Machine-learning estimates, not calculations

Task: estimate the ML-predicted r2SCAN+rVV10 result for rhombohedral MgTiO3(01-12) covered by tetragonal MoO2(101) (remark: this method failed a lab check: work of separation).
Answer: ideal work of separation (W_sep) 3.1 J m⁻²

Task: estimate the ML-predicted r2SCAN+rVV10 result for cubic K2PdCl6(110) covered by cubic ScPt(110) (remark: this method failed a lab check: work of separation).
Answer: ideal work of separation (W_sep) 2 J m⁻²

Task: estimate the ML-predicted r2SCAN+rVV10 result for cubic ZrRu(110) covered by fcc Cu(111).
Answer: ideal work of separation (W_sep) 3.7 J m⁻²

Q: What does ML-predicted r2SCAN+rVV10 give for rhombohedral RbHoS2(0001) covered by orthorhombic Ag3PSe4(010)?
A: The ideal work of separation (W_sep) is 0.3 J m⁻².

Q: What does ML-predicted r2SCAN+rVV10 give for orthorhombic Ni2Ge(100) covered by fcc Pt(110)?
A: The ideal work of separation (W_sep) is 4.2 J m⁻².

Task: estimate the ML-predicted r2SCAN+rVV10 result for cubic InP(110) covered by hexagonal Ta3AlC2(0001) (remark: this method failed a lab check: work of separation).
Answer: ideal work of separation (W_sep) 2.8 J m⁻²

Q: What does ML-predicted r2SCAN+rVV10 give for tetragonal TiH2(112) covered by tetragonal CoPt(100)?
A: The ideal work of separation (W_sep) is 3.6 J m⁻².

Q: What does ML-predicted r2SCAN+rVV10 give for hexagonal Mg(0001) covered by tetragonal Ir3Si(101)?
A: The ideal work of separation (W_sep) is 3.5 J m⁻².